Estimated by a model fitted to DFT

the interface between La(001) and fluorite-type ThO2(110) was studied in ML-estimated r2SCAN+rVV10 (remark: this method failed a lab check: a work of adhesion's change between two substrates), where its ideal work of separation equals 1.5 J m-2. Within ML-estimated r2SCAN+rVV10, tetragonal HfSiS(001) on top of orthorhombic Bi2GeO5(100) (remark: this method failed a lab check: work of separation) is found to have an ideal work of separation of 0.74 J m-2. monoclinic Pt6Si5(001) on top of NaCl-type ThP(100) was studied in ML-estimated r2SCAN+rVV10, where its ideal work of separation equals 2.34 J m-2. hexagonal PtSb(10-10) on top of tetragonal V3B2(201) was studied in ML-estimated r2SCAN+rVV10, where its ideal work of separation equals 2.93 J m-2. hexagonal LaZn5(10-10) on top of cubic SrO(100) was studied in ML-estimated r2SCAN+rVV10 (remark: this method failed a lab check: work of separation), where its ideal work of separation equals 0.92 J m-2. Within ML-estimated r2SCAN+rVV10, the interface between Pd(001) and In2O3(11−20) (corundum type) (remark: this method failed a lab check: a work of adhesion's change between two substrates) is found to have an ideal work of separation of 1.65 J m-2. cubic ScAl3(100) on top of cubic LaRu2(100) was studied in ML-estimated r2SCAN+rVV10, where its ideal work of separation equals 3.58 J m-2. CrB-type TaB(010) on top of orthorhombic CuSe2(001) was studied in ML-estimated r2SCAN+rVV10, where its ideal work of separation equals 3.77 J m-2.